Estimated by a model fitted to DFT

Formula  Functional  Work per unit area to separate the interface into two free surfaces [J/m^2]
Cmcm ZrSi(010) on Pnma NiSi(111)  estimated r2SCAN+rVV10  3.01
orthorhombic ScAlN2(110) [wurtzite (10-10)]/cubic NaF(100) interface  estimated r2SCAN+rVV10  0.91